Predictions of a model fitted to DFT for known or invented materials (not simulated directly)

4H-SiC(000-1)/ScGe interface by ML-r²SCAN with HSE06 band edges (remark: this method failed a lab check) -> n-SBH 1.50 eV
ZnO(10-10)/Ti2Pd interface by ML-r²SCAN with HSE06 band edges (remark: this method failed a lab check) -> n-SBH -0.28 eV
Si(001)/WN interface, with segregated W by ML-r²SCAN with HSE06 band edges (remark: this method failed a lab check) -> n-SBH 0.41 eV
AlAs(110)/Ti3Rh5 interface by ML-r²SCAN with HSE06 band edges (remark: this method failed a lab check) -> n-SBH 0.84 eV
Si(111)/TiAl interface by ML-r²SCAN with HSE06 band edges (remark: this method failed a lab check) -> n-SBH 0.33 eV
W2B on H-terminated diamond(111) by ML-r²SCAN with HSE06 band edges (remark: this method failed a lab check) -> n-SBH 4.72 eV
GaN(10-10)/ZrRu2 interface by ML-r²SCAN with HSE06 band edges (remark: this method failed a lab check) -> n-SBH 0.93 eV
Pd2Ga on AlGaN2(10-10) by ML-r²SCAN with HSE06 band edges (remark: this method failed a lab check) -> n-SBH 2.20 eV
AlGaN2(0001)/NiSb2 interface by ML-r²SCAN with HSE06 band edges (remark: this method failed a lab check) -> n-SBH 1.60 eV
Si(001)/VGe2 interface, with segregated Se by ML-r²SCAN with HSE06 band edges (remark: this method failed a lab check) -> n-SBH 0.43 eV
PtSn4 on 3C-SiC(001) by ML-r²SCAN with HSE06 band edges (remark: this method failed a lab check) -> n-SBH 0.55 eV
H-terminated diamond(110)/GdSi interface by ML-r²SCAN with HSE06 band edges (remark: this method failed a lab check; 4f levels left out) -> n-SBH 4.02 eV
Si(111)/VPd3 interface by ML-r²SCAN with HSE06 band edges (remark: this method failed a lab check) -> n-SBH 0.64 eV
Si(110)/PdSn3 interface by ML-r²SCAN with HSE06 band edges (remark: this method failed a lab check) -> n-SBH 0.69 eV
AlP(110)/V3Rh interface by ML-r²SCAN with HSE06 band edges (remark: this method failed a lab check) -> n-SBH 0.67 eV
β-Ga2O3(100)/HfW2 interface by ML-r²SCAN with HSE06 band edges (remark: this method failed a lab check) -> n-SBH 0.23 eV